Estimated by a model fitted to DFT

I4/mmm Ba2PbO4(110) on I4/mmm Ca4P2O(001) was studied in ML-r²SCAN+rVV10, where its work of separation equals 1.19 J/m².
Within ML-r²SCAN+rVV10, Pd (110) covered by CuAl2 (211) is found to have a work of separation of 4.88 J/m².
Within ML-r²SCAN+rVV10, La2BiO2 (101) covered by TaNi3 (001) is found to have a work of separation of 2.02 J/m².
Ca2Si (001) covered by Ta2C (10-10) was studied in ML-r²SCAN+rVV10 (remark: this method failed a lab check: work of separation), where its work of separation equals 2.85 J/m².
Amm2 BaTiO3(010) on R-3m CsICl2(01-12) was studied in ML-r²SCAN+rVV10, where its work of separation equals 0.47 J/m².
Nd2O2S (0001) covered by CdBr2 (0001) [4H polytype] was studied in ML-r²SCAN+rVV10, where its work of separation equals 0.42 J/m².
W2C (101) covered by HfB2 (10-11) was studied in ML-r²SCAN+rVV10, where its work of separation equals 4.33 J/m².
MnPd (110) covered by Nb3Ge (110) was studied in ML-r²SCAN+rVV10, where its work of separation equals 3.51 J/m².